Learned estimates of DFT results (not simulated directly).

ML-r2SCAN run on Zn2CuMn (space group #99) finished: cohesion energy calculated with SO coupling = 2.60 eV per atom
ML-r²SCAN+rVV10 run on Cs2Sr6Ni3At4Ir3 (space group P21) finished: cohesion energy calculated with SO coupling = 3.56 eV per atom
ML-r2SCAN run on Ir2SbAg (space group #123) finished: cohesion energy calculated with SO coupling = 4.40 eV per atom
ML-r²SCAN+rVV10 run on BiY6As5 (space group #12) finished: cohesion energy calculated with SO coupling = 5.30 eV per atom
ML-r2SCAN run on ZnIr2YMg (space group #119) finished: cohesion energy calculated with SO coupling = 4.57 eV per atom
ML-r2SCAN run on FeAuTe (space group F-43m) finished: cohesion energy calculated with SO coupling = 3.29 eV per atom
ML-r2SCAN run on AgZn3La4 (space group #166) finished: cohesion energy calculated with SO coupling = 3.12 eV per atom
ML-r2SCAN run on InBiCa3O6 (space group #14) finished: cohesion energy calculated with SO coupling = 4.88 eV per atom